Estimates, from a fitted model

For each compound: ML-estimated volume per atom V₀ [Å³ per atom]; ML-estimated elastic modulus E [GPa]
SrFeH6 | 9.2, 75
Ca3YbIn3Fe | 27, 60
Rb3AgP2O6F2 | 17.1, 34.4
Hf(MnGe)6 | 14.2, 236
C6H5O3AgSCl4 | 14.7, 13.2
Li2MoH2O3F4 | 11.0, 44.5
Cs2BaCO3F3 | 19.8, 28.9
La0.01Dy0.99VO4 (I4_1/amd) | 13.4, 136
TaAsSe | 19.0, 158
FeH11Br2O6 | 11.0, 27.7
CdH6C4S2Br8 | 21, 13.1
GaH5CSN2 | 11.4, 24.4
Rb2Hg3Pb8O8N8 (P-1) | 20, 40.7
Cu2As0.92P0.08H12C4Cl5 | 13.3, 13.5
NdPO | 18.0, 127
Ag3Gd(VO4)2 | 13.8, 66
CsAsCl6 | 29, 12.7
HoO | 13.8, 218
CrBiF6 | 14.3, 49.7
Eu2Co(B3O6)2 | 10.4, 136
CuLi | 13.3, 43.9
Ba2Na2S3 (C2/c) | 28, 51
Cs2Pd3 | 28, 31.4
BaCeAu | 36, 27.7
Zn2Fe2SiO5F4 | 11.2, 138
BaBCuSi2O9 | 13.2, 91
H0.99F0.01 | 13.4, 2.38
Sr2V4Mg3O15 | 12.7, 111
NaCSN4H3 | 12.1, 19.5
Ca2Eu5Sb5Cl (Cmcm) | 33, 59
Ti6H9SeN3O | 8.7, 162
Nd3SiAs3O14 | 12.9, 138